Values estimated by a neural network for materials that may not exist

- LaOS (space group Cmce), carbon substitutional on oxygen: ML-r2SCAN with HSE06 band edges (remark: further charges may be stable) (0/1-) defect level above the top of the valence band 0.88 eV
- Ga<sub>3</sub>Sr<sub>3</sub>SbSi<sub>2</sub>O<sub>14</sub> (space group P321), germanium substitutional on antimony: ML-HSE06 (remark: further charges may be stable) (0/1-) defect level above the top of the valence band 1.28 eV
- AgGeSiP<sub>3</sub> (space group Cm), nitrogen substitutional on phosphorus: ML-HSE06 (remark: further charges may be stable) (0/1-) defect level above the top of the valence band 0.24 eV
- Ca2Si (space group Pnma), Ni on Ca's site: ML-HSE06 (remark: further charges may be stable) (0/1-) defect level above the top of the valence band 0.24 eV
- SnZnBaS<sub>4</sub> (space group Fdd2), aluminum substitutional on tin: ML-r2SCAN+rVV10 with HSE06 band edges (remark: further charges may be stable) (0/1-) defect level above the top of the valence band 0.88 eV
- copper aluminum oxide (space group P6<sub>3</sub>/mmc), niobium substitutional on copper: ML-HSE06 (remark: further charges may be stable) (0/1-) defect level above the top of the valence band 3.00 eV
- ZrSe2 (space group P-3m1), N on Se's site: ML-HSE06 (remark: further charges may be stable) (0/1-) defect level above the top of the valence band 0.00 eV
- RhTlO<sub>2</sub>F<sub>2</sub> (space group P2<sub>1</sub>), thallium vacancy: ML-r2SCAN with HSE06 band edges (remark: further charges may be stable) (0/1-) defect level above the top of the valence band 0.67 eV
- P<sub>28</sub>S<sub>5</sub> (space group Pc), phosphorus vacancy: ML-DD-RSH-CAM (remark: further charges may be stable) (0/1-) defect level above the top of the valence band 0.83 eV
- BeMgGe<sub>2</sub>As<sub>4</sub> (space group I-4), carbon substitutional on arsenic: ML-HSE06 (remark: further charges may be stable) (0/1-) defect level above the top of the valence band 0.02 eV
- AuRb<sub>4</sub>Cl<sub>3</sub> (space group Cmmm), chlorine vacancy: ML-HSE06 (remark: further charges may be stable) (0/1-) defect level above the top of the valence band 3.91 eV
- La3InO6 (space group Cmc21), Cl on O's site: ML-HSE06 (remark: further charges may be stable) (0/1-) defect level above the top of the valence band 3.77 eV